Estimated by a model fitted to DFT

formula, space group, case, method, remark, result
indium phosphide InP, -, complex of Li in an interstitial position and N incorporated on the P sublattice, ML-estimated hybrid DFT (HSE06), -, "binding energy of the complex (neutral defects, isolated defects minus complex) 0 eV"
HfSiO4, I41/amd, "In on Hf's site next to interstitial vanadium (V, which isn't a vacancy)", ML-hybrid DFT (HSE06), shallow levels aren't counted, charge-state transition level (−/2−) referenced to the VBM 6.29 eV
hafnium zirconium oxide HfZrO4, "Pc, #7", "complex of N incorporated on the O sublattice and I incorporated on the O sublattice, alloy with ordered site occupancy", ML-estimated hybrid DFT (HSE06), -, "binding energy of the complex (I_O• + N_O••• -> (I_O–N_O)••••, isolated defects minus complex) 0.49 eV"
magnesium oxide MgO, -, complex of Ge incorporated on the Mg sublattice and F incorporated on the O sublattice, ML-hybrid DFT (HSE06), shallow levels aren't counted, charge-state transition level (3+/+) referenced to the VBM 3.52 eV
aluminum nitride AlN, -, complex of an Al self-interstitial and Cl incorporated on the N sublattice, ML-estimated hybrid DFT (HSE06), shallow levels aren't counted, charge-state transition level (0/−) referenced to the VBM 5.21 eV
polar orthorhombic HfO2, "Pca2_1, #29", complex of Mn in an interstitial position and Sr incorporated on the Hf sublattice, estimated hybrid DFT (HSE06), shallow levels aren't counted, charge-state transition level (2+/+) referenced to the VBM 1.94 eV
A-La2O3, -, complex of vanadium in an interstitial position and Ge incorporated on the La sublattice, estimated hybrid DFT (HSE06), -, "binding energy of the complex (Ge_La′ + vanadium_i• -> (Ge_La–vanadium_i)×, isolated defects minus complex) 1.49 eV"
monoclinic ZrO2, -, "As–vacancy pair moving on the O sublattice, q=+1", ML-estimated hybrid DFT (HSE06), -, migration barrier 2.61 eV
zinc-blende GaP, F-43m, interstitial K next to interstitial N, ML-estimated hybrid DFT (HSE06), -, "binding energy of the complex (neutral defects, isolated defects minus complex) 2.08 eV"
zircon (ZrSiO4), -, complex of Fe incorporated on the Si sublattice and Be incorporated on the Si sublattice, ML-hybrid DFT (HSE06), -, "binding energy of the complex (Be_Si× + Fe_Si× -> (Be_Si–Fe_Si)×, isolated defects minus complex) 0.9 eV"
α-Al2O3, -, complex of Nb incorporated on the Al sublattice and La incorporated on the Al sublattice, surrogate hybrid DFT (HSE06), shallow levels aren't counted, charge-state transition level (3+/2+) referenced to the VBM 0.14 eV
zinc oxide ZnO, -, complex of Sn incorporated on the Zn sublattice and Ga incorporated on the Zn sublattice, estimated hybrid DFT (HSE06), shallow levels aren't counted, charge-state transition level (3+/2+) under the CBM 0.57 eV
4H-SiC, -, complex of N in an interstitial position and Cl incorporated on the C sublattice, ML-hybrid DFT (HSE06), shallow levels aren't counted, charge-state transition level (−/2−) referenced to the VBM 3.13 eV
α-CaF2, -, complex of N in an interstitial position and Na incorporated on the Ca sublattice, estimated hybrid DFT (HSE06), shallow levels aren't counted, charge-state transition level (0/−) referenced to the VBM 4.31 eV
bixbyite In2O3, -, "Sr interstitial migration, q=+2", surrogate DFT (r2SCAN), -, migration barrier 1.69 eV
gallium nitride GaN, -, complex of Na incorporated on the Ga sublattice and Fe incorporated on the Ga sublattice, ML-hybrid DFT (HSE06), -, "binding energy of the complex (Fe_Ga× + Na_Ga′′ -> (Fe_Ga–Na_Ga)′′, isolated defects minus complex) 0.13 eV"